Estimates, from a fitted model

For each compound: ML-estimated characteristic Debye temperature [kelvins]; ML-estimated enthalpy of formation ΔH_f [eV per atom]; ML-estimated modulus of compression [GPa]; ML-estimated volume per atom [Å³]
Ni1.9Co0.1P: 400, -0.53, 184, 11.34
Ce2Ga3Si5: 324, -0.49, 85, 20.0
SiPb$_{1.8}$Ca$_{0.2}$O$_4$: 265, -2.1, 48.7, 15.75
zinc iron sulfide (Zn$_{0.65}$Fe$_{0.35}$S): 308, -0.8, 66, 19.28
molybdenum cobalt silicide (Mo$_{3.99}$Co$_{1.01}$Si$_3$): 487, -0.45, 239, 13.60
LaMg3Pd [I4mm]: 241, -0.44, 51, 23.7
calcium zirconium germanide (CaZrGe): 312, -0.71, 65, 23.6
C3Pt2Ru2 [C2/m]: 341, 0.16, 252, 11.63
scandium arsenide (ScAs$_2$): 362, -0.9, 85, 18.96
intermetallic Mg(NiSn)$_6$: 327, -0.29, 116, 16.78
potassium iron phosphide (KFe$_2$P$_2$): 341, -0.56, 48.8, 18.49
tantalum nickel cobalt boride (TaNi$_{0.8}$Co$_{1.2}$B$_2$): 546, -0.55, 292, 9.78